We used a machine-learned model to estimate what the named method would give for every value below; these are not calculations or measurements. Some random noise has been added.

At the ML-predicted r2SCAN level, the bulk-to-interface segregation energy for an interstitial F atom at the Si(001) face beneath a layer of W (remark: an idealized interface) is -1.28 eV.
Next is a single Mo interstitial at the Bi/Si(001) interface (remark: an idealized interface), where ML-predicted r2SCAN puts the segregation energy (best interface site versus semiconductor bulk, negative values favour pile-up) at -0.56 eV.
Turning to the Sc_i defect at the interface of Si(001) with an overlayer of Zr5Ge3 (remark: an idealized interface), the ML-predicted r2SCAN best-site segregation energy amounts to about -3.24 eV.
In this work, the segregation energy (energy change on moving the dopant from inside the semiconductor to its most stable interface site) for the Zr_i defect at the Si(001) face beneath a layer of amorphous Ga0.9Al0.1O1.5 (remark: an idealized interface; a learned potential made the glass) at the ML-predicted r2SCAN level is -2.6 eV.
The predicted interface segregation energy for Se on the Si sublattice sitting between the YGa2 film and the Si(001) surface (remark: an idealized interface), using ML-predicted r2SCAN, is about -3.2 eV.
If you need the segregation energy (negative when the best interface site is more stable than a site inside the semiconductor) for Sn on a host lattice site at the plane of contact between BeAu and Si(111) (remark: an idealized interface), ML-predicted r2SCAN gives -0.1 eV.
At the ML-predicted r2SCAN level, the segregation energy per dopant atom for an extra Ni atom between lattice sites sitting between the LaB6 film and the Si(111) surface (remark: an idealized interface) is -0.85 eV.
Within ML-predicted r2SCAN, the interface segregation energy (lowest-energy interface site minus semiconductor bulk site) for one Zn atom in place of a host Si atom placed at the amorphous Y2Zr2O7-on-Si3Ge(001) interface (remark: an idealized interface; a learned potential made the glass) comes to -1.2 eV.
Within ML-predicted r2SCAN, the interfacial dopant segregation energy for Al on a host lattice site at the buried interface of TiN-covered Ge(001) (remark: an idealized interface) comes to -0.8 eV.
For a single W interstitial at the TiCu2Al/Si(111) interface (remark: an idealized interface), the interface segregation energy (lowest-energy interface site minus semiconductor bulk site) at the ML-predicted r2SCAN level of theory is -2.5 eV.
The entry for S occupying one Si site at the boundary between Si(001) and a film of Ba (remark: an idealized interface) records the ML-predicted r2SCAN interface segregation energy (lowest-energy interface site minus semiconductor bulk site) as -2.34 eV.
For one Pd atom in an interstitial position located at the Si(110)/Gd3Si5 boundary (remark: an idealized interface), the interfacial segregation energy (energy at the preferred interface site, taking the semiconductor interior as zero) at the ML-predicted r2SCAN level of theory is -2.7 eV.
Entry for Cu at an interstitial site at the buried interface of Gd3Si5-covered SiGe(001) (remark: an idealized interface): ML-predicted r2SCAN segregation energy = -2.3 eV.
